This document contains no calculations or measurements, only machine-learned estimates of what each named method would give. Some random noise has been added.

The table lists the ML-r2SCAN interfacial dopant segregation energy for Al on the Si sublattice at the Si(110) face beneath a layer of VN (remark: an idealized interface) as about -1.9 eV.
The ML-HSE06 number for the total association energy (energy released when the vacancy and all dopants come together, all species neutral) of a vacancy decorated with one Te and one Sn on adjacent substitutional sites in Ge is 3.0 eV.
Estimated complex binding energy (sum of the two neutral formation energies minus that of the neutral pair) for the O-on-As substitution adjacent to a single Fe interstitial in BAs (F-43m) (ML-HSE06): 2.0 eV.
What does ML-HSE06 give for the association energy (energy released on pairing, with all species neutral) of the first-neighbour pair formed by a single Br atom replacing S and an interstitial Cu atom in ZnS (F-43m)? 0.3 eV.
The short answer is that the ML-r2SCAN best-site segregation energy (interface minus semiconductor interior) for C on a host lattice site at the interface between Y5Sn3 (relaxed from COD 1527516) and Si(001) (remark: an idealized interface) is -1.9 eV.
Using ML-r2SCAN, we find that the dopant segregation energy (best interface site relative to the semiconductor interior, negative if the interface is preferred) for N at an interstitial site in the interfacial region of ScGa3 (relaxed from COD 1523115)/Si(110) (remark: an idealized interface) is -2.4 eV.
